Machine-learning estimates (not simulated directly)

crystal  space group  method  modulus of rigidity (G) [GPa]
La2Y4BiSb2  Cmcm, No. 63  ML-r2SCAN+rVV10  33